{"formula": "antimony(0001)/N-ended Ti₃AlN(001) (antiperovskite type)", "xc": "ML-r2SCAN+rVV10", "remark": "this method failed a lab check", "min(W_sep, 2γ_metal) [J/m²]": 0.59}
{"formula": "zirconium(0001)/zinc oxide (112̄0) (wurtzite type)", "xc": "ML-r2SCAN+rVV10", "remark": "this method failed a lab check", "min(W_sep, 2γ_metal) [J/m²]": 3.05}
{"formula": "CuZn(110)/Ti-ended titanium silicon carbide (0001) (312 MAX type)", "xc": "ML-r2SCAN+rVV10", "remark": "this method failed a lab check", "min(W_sep, 2γ_metal) [J/m²]": 3.23}
{"formula": "gold(111)/K-ended potassium magnesium fluoride (001) (cubic perovskite type)", "xc": "ML-r2SCAN+rVV10", "remark": "this method failed a lab check", "min(W_sep, 2γ_metal) [J/m²]": 0.363}
{"formula": "rhenium(0001)/Al-ended aluminum diboride (101̄4) (aluminium diboride type)", "xc": "ML-r2SCAN+rVV10", "remark": "this method failed a lab check", "min(W_sep, 2γ_metal) [J/m²]": 3.84}
{"formula": "Au(111) on ThO2(110) (fluorite structure)", "xc": "ML-r2SCAN+rVV10", "remark": "this method failed a lab check", "min(W_sep, 2γ_metal) [J/m²]": 0.83}
{"formula": "AgMg(110)/lanthanum indate (100) (orthorhombic perovskite type)", "xc": "ML-r2SCAN+rVV10", "remark": "this method failed a lab check", "min(W_sep, 2γ_metal) [J/m²]": 1.58}
{"formula": "bismuth(0001)/magnesium fluoride (100) (rutile type)", "xc": "ML-r2SCAN+rVV10", "remark": "this method failed a lab check", "min(W_sep, 2γ_metal) [J/m²]": 0.202}
{"formula": "Cu3Au(111) on LaOCl(001) (matlockite structure)", "xc": "ML-r2SCAN+rVV10", "remark": "this method failed a lab check", "min(W_sep, 2γ_metal) [J/m²]": 0.417}
{"formula": "Rh(111) on Ta2C(0001) (anti-CdI2 structure)", "xc": "ML-r2SCAN+rVV10", "remark": "this method failed a lab check", "min(W_sep, 2γ_metal) [J/m²]": 5.4}
{"formula": "CuZn(110) on SnO(001) (litharge structure)", "xc": "ML-r2SCAN+rVV10", "remark": "this method failed a lab check", "min(W_sep, 2γ_metal) [J/m²]": 0.90}
{"formula": "strontium(111)/S-ended Ti₂SC(0001) (211 MAX type)", "xc": "ML-r2SCAN+rVV10", "remark": "this method failed a lab check", "min(W_sep, 2γ_metal) [J/m²]": 0.89}
{"formula": "bismuth(0001)/B-ended titanium diboride (0001) (aluminium diboride type)", "xc": "ML-r2SCAN+rVV10", "remark": "this method failed a lab check", "min(W_sep, 2γ_metal) [J/m²]": 0.61}
{"formula": "molybdenum(110)/aluminum nitride (112̄0) (wurtzite type)", "xc": "ML-r2SCAN+rVV10", "remark": "this method failed a lab check", "min(W_sep, 2γ_metal) [J/m²]": 2.60}
{"formula": "AgMg(110) on SrMoO4(001) (scheelite structure)", "xc": "ML-r2SCAN+rVV10", "remark": "this method failed a lab check", "min(W_sep, 2γ_metal) [J/m²]": 0.75}
{"formula": "osmium(0001)/Ti-ended Ti₂AlN(0001) (211 MAX type)", "xc": "ML-r2SCAN+rVV10", "remark": "this method failed a lab check", "min(W_sep, 2γ_metal) [J/m²]": 6.3}
{"formula": "Be(0001) on CaWO4(001) (scheelite structure)", "xc": "ML-r2SCAN+rVV10", "remark": "this method failed a lab check", "min(W_sep, 2γ_metal) [J/m²]": 0.50}
{"formula": "Au(001) on B2O3(01−11) (trigonal boria structure)", "xc": "ML-r2SCAN+rVV10", "remark": "this method failed a lab check", "min(W_sep, 2γ_metal) [J/m²]": 0.342}
{"formula": "Au(111) on Sn-ended Ti2SnC(0001) (211 MAX structure)", "xc": "ML-r2SCAN+rVV10", "remark": "this method failed a lab check", "min(W_sep, 2γ_metal) [J/m²]": 1.91}
{"formula": "tantalum(110)/scandium disilicate (111) (thortveitite type)", "xc": "ML-r2SCAN+rVV10", "remark": "this method failed a lab check", "min(W_sep, 2γ_metal) [J/m²]": 1.77}
{"formula": "tin(100)/titanium disilicide (001) (C49 structure)", "xc": "ML-r2SCAN+rVV10", "remark": "this method failed a lab check", "min(W_sep, 2γ_metal) [J/m²]": 1.18}
{"formula": "scandium(0001)/boron nitride (110) (zinc blende structure)", "xc": "ML-r2SCAN+rVV10", "remark": "this method failed a lab check", "min(W_sep, 2γ_metal) [J/m²]": 2.83}
{"formula": "tin(100)/sodium oxide (111) (antifluorite type)", "xc": "ML-r2SCAN+rVV10", "remark": "this method failed a lab check", "min(W_sep, 2γ_metal) [J/m²]": 0.425}
{"formula": "CuAu(101)/yttrium orthoaluminate (001) (orthorhombic perovskite type)", "xc": "ML-r2SCAN+rVV10", "remark": "this method failed a lab check", "min(W_sep, 2γ_metal) [J/m²]": 1.14}